Estimated by a model fitted to DFT

Q: What does ML-predicted r2SCAN+rVV10 give for a Li3Sb (111)/Nd2O3 (0001) stack?
A: The work of separation per unit area is 0.83 J/m2.

Q: What does ML-predicted r2SCAN+rVV10 give for a PdTe (10-10)/Bi4Se3 (0001) stack?
A: The work of separation per unit area is 0.41 J/m2.

Q: What does ML-predicted r2SCAN+rVV10 give for a Nb3Sn (110)/Mo3Te4 (01-12) stack?
A: The work of separation per unit area is 2.63 J/m2.

Q: What does ML-predicted r2SCAN+rVV10 give for a Zr3Si (110)/CoPt (100) stack?
A: The work of separation per unit area is 5.15 J/m2.